Surrogate-model predictions

When Co(i) carrying total charge +1 in TiO2 (anatase) is calculated with surrogate r2SCAN, the long-range migration barrier is 0.83 eV. We ran surrogate r2SCAN on S_i carrying total charge +1 in SiGe (ordered zinc-blende) and found that its hopping barrier for long-range diffusion is 1.17 eV. We ran estimated HSE06 on the +1 state of N_i in hafnon, HfSiO4 and found that its migration barrier is 2.11 eV. We ran ML-r2SCAN on the +2 state of mobile interstitial Ni in 4H-SiC and found that its migration barrier is 2.39 eV. We ran estimated r2SCAN on Ni(La) diffusing via V(La) [-4] in La2O3 (space group P-3m1) (hexagonal) and found that its energy barrier for diffusion (excluding formation) is 1.6 eV. When Pt migration by the interstitial mechanism in BeO (space group P63mc) (wurtzite, charge +2) is calculated with ML-predicted r2SCAN, the rate-limiting migration barrier is 1.53 eV. We ran surrogate r2SCAN on vacancy-assisted Cl on O sites (with V_O) in charge state +1 in Sc2O3 (bixbyite) and found that its long-range migration barrier is 2.96 eV. We ran ML-predicted HSE06 on interstitial Pd carrying total charge +4 in bixbyite Y2O3 and found that its migration energy is 1.86 eV.